{"compound": "CaSiSeO6", "space_group": "P-31c", "method": "ML-r²SCAN", "me* in the ab plane [m_0]": 0.75}
{"compound": "Sr2CaO3", "space_group": "P-3m1", "method": "ML-r²SCAN", "me* in the ab plane [m_0]": 0.53}
{"compound": "RbBa2Mn2F11", "space_group": "I4/mmm", "method": "ML-r2SCAN+U", "me* in the ab plane [m_0]": 6.9}
{"compound": "Gd2SnF2", "space_group": "P-3m1", "method": "ML-r2SCAN+rVV10", "me* in the ab plane [m_0]": 0.50}
{"compound": "YTeF", "space_group": "P4/nmm", "method": "ML-r²SCAN", "me* in the ab plane [m_0]": 0.34}
{"compound": "Al10Te3S2O20", "space_group": "I4_1/a", "method": "ML-r2SCAN+U", "me* in the ab plane [m_0]": 2.84}
{"compound": "YBi2NiO6", "space_group": "R3", "method": "ML-r2SCAN+U", "me* in the ab plane [m_0]": 5.3}
{"compound": "Ba2H3Cl", "space_group": "P-3m1", "method": "ML-r²SCAN", "me* in the ab plane [m_0]": 0.64}
{"compound": "CaSiO2S", "space_group": "P4mm", "method": "ML-r²SCAN", "me* in the ab plane [m_0]": 0.43}
{"compound": "Sr2TeSe", "space_group": "P4/mmm", "method": "ML-r2SCAN+rVV10", "me* in the ab plane [m_0]": 0.36}
{"compound": "In9Ga18SbP26", "space_group": "I-4", "method": "ML-r2SCAN+rVV10", "me* in the ab plane [m_0]": 0.157}
{"compound": "FrScS4", "space_group": "P4/nbm", "method": "ML-r2SCAN+rVV10", "me* in the ab plane [m_0]": 0.56}